Compound; Symmetry; Method; Ionization energy [eV]
(010) Ga2Rb2Se3 surface; C2/m; ML-r2SCAN+rVV10; 3.95
(110) Nb18O46Ru6W3 surface; Pbcn; ML-r2SCAN+rVV10; 4.51
(101) Fe2S4Tl3 surface; Pnma; ML-r2SCAN+rVV10; 4.48
(111) CsCuHfS3 surface; Pnma; ML-DFT (r2SCAN); 3.57